Estimated by a model fitted to DFT

| Formula | Symmetry | System | Theory | Result |
|---|---|---|---|---|
| diamond | - | nearest-neighbor pair of a Na_i interstitial and substitutional zinc on the carbon sublattice | ML-estimated HSE06 | binding energy (positive if they attract) (Zn_C(0) + Na_i(+1) → Zn_C–Na_i(+1)) 1.68 eV |
| 4H-SiC | P63mc | extra, interstitial F atom beside Se substituting for C | ML-estimated HSE06 | binding energy (positive if they attract) (Se_C(+2) + F_i(-1) → Se_C–F_i(+1)) 1.22 eV |